## cubic Fe7 Si1 [Pm3̄]
ML-r²SCAN results
estimated electronic band gap: 0.00 eV

## Ru(0001)–single-layer WS₂ interface
ML-r2SCAN+rVV10 with HSE06 band edges results
remark: this method failed a lab check
E_c − E_F at the interface: 0.78 eV

## SrNbWO6 [P4/nmm], neutral O vacancy, O-rich
ML-r²SCAN results
formation energy: 5.53 eV

## Y4RhPt3 [Pmm2]
ML-r2SCAN+rVV10 results
formation energy per atom: -1.20 eV/atom

## YScO₃(100) [Pnma] on a BP(110) [F4̄3m] substrate
ML-r2SCAN+rVV10 results
remark: this method failed a lab check
ideal work of separation (W_sep): 1.98 J m⁻²

## (001) monoclinic C2 Mn1 Nb2 surface [C2/m]
ML-r²SCAN results
work function φ: 3.82 eV

## (101̄1) trigonal La9 S24 Sc3 Sm4 surface [P3m1], from the bulk band edges
ML-HSE results
remark: 4f levels left out
ionisation energy: 6.15 eV

## hexagonal Cr1 Mn3 O8 [P6₃mc]
ML-r2SCAN+U results
estimated electronic band gap: 0.38 eV